Rough figures, taken from calculations and perturbed at random

approximate HSE06 run on cubic GaAs, complex of a silicon atom occupying a gallium site and a V_Ga vacancy (remark: v_Ga can rearrange into a lower defect) finished: binding energy (positive if they attract) (Si_Ga(+1) + v_Ga(-2) → Si_Ga–v_Ga(-1)) = 1.1 eV
approximate HSE06 run on α-Al2O3, C on O's site finished: -1/-2 thermodynamic level (from VBM) = 5.35 eV
approximate HSE06 run on BN, In_B–V_B complex in charge state -3, zinc-blende finished: migration barrier (in all three dimensions) = 3.46 eV
approximate HSE06 run on 4H-SiC, F on the C sublattice and one P atom in place of a host C atom on neighbouring sites (remark: F_C–P_C(+4) may not be converged) finished: binding energy at E_F = the valence band's top = -1.49 eV
approximate HSE06 run on monoclinic ZrO2, substitutional Hf on the Zr site and one Ti atom in place of a host Zr atom side by side finished: binding energy (positive if they attract) (Hf_Zr(0) + Ti_Zr(+1) → Hf_Zr–Ti_Zr(+1)) = -0.53 eV
approximate HSE06 run on α-quartz SiO2, complex of a single Ga atom replacing Si and Sn substituting for Si at nearest-neighbour separation (remark: some electrons of Ga_Si–Sn_Si(-2) may be the host's own) finished: (-1/-2) level measured from the valence band maximum = 7 eV
approximate HSE06 run on InP [F-43m], N migration by the vacancy mechanism, zinc-blende, on P's site, paired with a vacancy of P, charge +1 finished: migration barrier (in all three dimensions) = 2.51 eV
approximate r2SCAN run on TaN [P-6m2], vacancy-mediated P diffusion, WC-type, on N's site, paired with a vacancy of N finished: migration barrier (within the (0 0 1) plane) = 4.76 eV